Machine-learning estimates, not calculations

La(111) on Li2O(110) (antifluorite structure) by ML-estimated r²SCAN+rVV10 (remark: this method failed a lab check: a work of adhesion's change between two substrates) → work of separation 1.08 J/m²
Sr<sub>4</sub>P<sub>2</sub>O(001) [I4/mmm] on a BeS(100) [F-43m] substrate by ML-estimated r²SCAN+rVV10 → work of separation 2.1 J/m²
cubic Li2Se(111) on top of orthorhombic Ag2BaSnSe4(010) by ML-estimated r²SCAN+rVV10 → work of separation 0.28 J/m²
Hf(10-10) [P6<sub>3</sub>/mmc] on a BaZnOS(110) [Cmcm] substrate by ML-estimated r²SCAN+rVV10 (remark: this method failed a lab check: work of separation) → work of separation 3.1 J/m²
Fe(111) [Im-3m] on an YAlO<sub>3</sub>(100) [Pnma] substrate by ML-estimated r²SCAN+rVV10 (remark: this method failed a lab check: work of separation) → work of separation 1.36 J/m²
CaCN<sub>2</sub>(11-20) [R-3m] on a Ca<sub>3</sub>PN(110) [Pm-3m] substrate by ML-estimated r²SCAN+rVV10 → work of separation 0.88 J/m²
Ag(111) on HfSiO4(101) (zircon structure) by ML-estimated r²SCAN+rVV10 (remark: this method failed a lab check: a work of adhesion's change between two substrates) → work of separation 0.94 J/m²
P4/mmm MnPd(110) on Pm-3m NdCd(110) by ML-estimated r²SCAN+rVV10 → work of separation 2.56 J/m²